# A fitted model's guesses

ML-r2SCAN+rVV10 run on amorphous Al0.45Sc0.43Y0.12O1.04N0.31 (remark: a learned potential made the glass) finished: per-atom formation energy = -3.1 eV atom⁻¹
ML-r2SCAN+rVV10 run on amorphous La2O3–HfO2–ZrO2 (38.9 mol% La2O3, 55.6 mol% HfO2, 5.6 mol% ZrO2) (remark: a learned potential made the glass) finished: per-atom formation energy = -3.8 eV atom⁻¹
ML-r2SCAN+rVV10 run on amorphous B72Mo23H5 (1.718 g/cc) (remark: a learned potential made the glass) finished: per-atom formation energy = 0.1 eV atom⁻¹
ML-r2SCAN+rVV10 run on amorphous Fe33Ta28H22B17 (2.307 g/cc) (remark: a learned potential made the glass) finished: per-atom formation energy = 0.1 eV atom⁻¹
ML-r2SCAN+rVV10 run on amorphous Si0.92Y0.04B0.04O1.19N0.51 (remark: a learned potential made the glass) finished: per-atom formation energy = -2.3 eV atom⁻¹
ML-r2SCAN+rVV10 run on amorphous Ti46Te36B18 (remark: a learned potential made the glass) finished: per-atom formation energy = -0.5 eV atom⁻¹
ML-r2SCAN+rVV10 run on amorphous C38Si20H26N16 at 2.382 g/cm³ (remark: a learned potential made the glass) finished: per-atom formation energy = -0.1 eV atom⁻¹
ML-r2SCAN+rVV10 run on amorphous Si78Sn15Ni7 oxide (remark: a learned potential made the glass) finished: per-atom formation energy = -2.7 eV atom⁻¹